Estimates for ideal, clean interfaces

Crystal & Method & Remark & Work of separation [J/m²] \\
\hline
cubic Mo3Ge(100)/orthorhombic SrCaSn(100) & estimated r2SCAN+rVV10 & this method failed a lab check: work of separation & 1.8 \\
tetragonal HfSiS(001)/cubic lead fluoride (110) & estimated r2SCAN+rVV10 & this method failed a lab check: work of separation & 0.4 \\
trigonal Co2AlSi2(0001)/rhombohedral SmSI(0001) & estimated r2SCAN+rVV10 & this method failed a lab check: work of separation & 0.2 \\
tetragonal AlInP2(100) [zincblende (110)]/cubic sodium sulfide (111) & estimated r2SCAN+rVV10 & - & 0.4 \\
Pm-3m NdB6(111) on I4/mcm Ta2Si(112) & estimated r2SCAN+rVV10 & - & 3.3 \\
orthorhombic copper germanium telluride (101)/cubic nickel(111) & estimated r2SCAN+rVV10 & - & 2.1 \\
tetragonal yttrium phosphate (100)/orthorhombic potassium aurate (011) & estimated r2SCAN+rVV10 & - & 0.7 \\
cubic cobalt aluminide (110)/cubic copper niobium selenide (110) & estimated r2SCAN+rVV10 & this method failed a lab check: work of separation & 1.4 \\
rhombohedral PtCoO2(01-12)/cubic iron(110) & estimated r2SCAN+rVV10 & - & 3.5 \\
hexagonal zirconium(10-11)/orthorhombic iron diarsenide (010) & estimated r2SCAN+rVV10 & this method failed a lab check: work of separation & 3.5 \\
Fm-3m HfN(100) on Pm-3n V3Sb(110) & estimated r2SCAN+rVV10 & - & 4.2 \\
film of iridium(001) on Sc-terminated aluminium diboride-type scandium diboride (0001) & estimated r2SCAN+rVV10 & this method has passed no lab check, and failed one on pairs that react & 6 \\
cubic PrPt2(100)/tetragonal Pd4Se(100) & estimated r2SCAN+rVV10 & - & 3.8 \\
hexagonal chromium antimonide (10-10)/cubic lithium iodide (100) & estimated r2SCAN+rVV10 & this method failed a lab check: work of separation & 0.2 \\
hexagonal vanadium aluminum carbide (0001)/cubic Ir3Ge7(110) & estimated r2SCAN+rVV10 & - & 4.1 \\
cubic tetrairon nitride (111)/hexagonal dysprosium(10-10) & estimated r2SCAN+rVV10 & - & 3.5 \\
hexagonal Ti2InN(0001)/monoclinic niobium ditelluride (10-1) & estimated r2SCAN+rVV10 & - & 2.2 \\
orthorhombic chromium tetraboride (101)/cubic cobalt aluminate (100) & estimated r2SCAN+rVV10 & this method failed a lab check: work of separation & 2.4 \\
tetragonal Mn2Au(001)/hexagonal Zr5Si3(10-10) & estimated r2SCAN+rVV10 & - & 3.2 \\
tetragonal Zr3GeO8(001)/tetragonal potassium tetrachloropalladate(II) (001) & estimated r2SCAN+rVV10 & - & 0.3 \\
orthorhombic iron diarsenide (010)/rhombohedral indium fluoride (01-12) & estimated r2SCAN+rVV10 & - & 1 \\
orthorhombic copper germanide (001)/rhombohedral gallium germanium telluride (0001) & estimated r2SCAN+rVV10 & this method failed a lab check: work of separation & 0.5 \\
hexagonal Mo2GaC(10-10)/orthorhombic Ag2GeS3(010) & estimated r2SCAN+rVV10 & this method failed a lab check: work of separation & 1.1 \\
cubic LaMg(100)/cubic trimolybdenum silicide (100) & estimated r2SCAN+rVV10 & - & 2.9 \\